A fitted model's guesses for possibly hypothetical materials (not first-principles results):

Calculations on monoclinic tungsten trioxide-structured tungsten trioxide (010) with a rhenium(0001) overlayer with ML-r²SCAN+rVV10 (remark: this method failed a lab check) yield a work of separation of 1.18 J/m².
Calculations on paratellurite-structured tellurium dioxide (100) with a vanadium(110) overlayer with ML-r²SCAN+rVV10 with HSE06 band edges yield an electron barrier of 1.65 eV.